All values below are estimates from a machine-learned model of what the named method would give, not calculations or measurements. Some random noise has been added.

Next is the In(101)-on-BaWO4(001) interface carrying 3.7e14 S atoms per square centimetre (remark: this method failed a lab check: a work of adhesion's change between two substrates), where surrogate r2SCAN+rVV10 puts the impurity-modified work of separation at 0.4 J m⁻².
With the surrogate r2SCAN functional, the relaxed work of separation (cost per unit area of detaching the film, with the impurity on the more favourable face) for the In(101)/TiSi-terminated Ti5Si3(0001) interface after the addition of N at an areal density of 8.4 nm^-2 (remark: not checked against measurements) works out to 0.9 J m⁻².
Our surrogate r2SCAN+rVV10 estimate of the relaxed separation energy per unit area for an overlayer of Ir(001) on ReO3(110) with Cl at a coverage of 0.19 ML at the buried interface (remark: this method has passed no lab check, and failed one on pairs that react) is about 1.2 J m⁻².
Going by surrogate r2SCAN, the relaxed work of separation (cost per unit area of detaching the film, with the impurity on the more favourable face) for Rh(111) bonded to LiTaO3(10-10) with B at a dose of 5.7e14 cm^-2 in between (remark: not checked against measurements) should be 1.69 J m⁻².
Surrogate r2SCAN+rVV10 puts the relaxed work of separation (impurity left on the energetically preferred surface) for the Pt(001)/BiOCl(001) junction incorporating 1.2e15 atoms/cm² of P (remark: this method failed a lab check: a work of adhesion's change between two substrates) at 0.4 J m⁻².
The entry for the NiAl(110)-on-LaAlO3(10-10) interface carrying an amount of H equivalent to 0.25 ML (remark: this method failed a lab check: a work of adhesion's change between two substrates) records the surrogate r2SCAN+rVV10 film-substrate work of separation (including relaxation, with the impurity remaining on the surface where it is more stable) as 0.9 J m⁻².
Next is Al-terminated Ti2AlN(0001) coated with Co(0001), with a sheet density of 5.8e14 N atoms per cm² at the boundary (remark: this method has passed no lab check, and failed one on pairs that react), where surrogate r2SCAN+rVV10 puts the relaxed film-substrate work of separation at 2.8 J m⁻².
The surrogate r2SCAN+rVV10 value of the work of separation after relaxation for a film of NiAl(110) on TiB(210) with N at 1/4 monolayer coverage at the interface (remark: this method has passed no lab check, and failed one on pairs that react) is 2.0 J m⁻².
